Estimates, from a fitted model

Table. ML-estimated elastic constant C11 [gigapascals].
Al1.01Fe0.99: 206
Ho1.7La0.3C2O7 (Fd-3m): 200
Fe0.89Ni0.11: 195
Sm3Ga5S12: 98
Cu0.0296Zn0.7104Fe0.18Mg0.08Al1.99O4: 291
PtRu4Bi12: 118
NiGeB: 262
Cu3O: 169